# Neural-network predictions for known or invented materials (not first-principles results)

compound, space group, theory, r2SCAN gap without SOC [eV]
Pb5Ag2O8, I4/mmm, ML-r2SCAN meta-GGA, 0.69
C7H5Br3O, No. 14, ML-r2SCAN meta-GGA, 3.49
C17H11Ir3O3, P21, ML-r2SCAN meta-GGA, 1.56
SnIF, No. 1, ML-r2SCAN meta-GGA, 2.42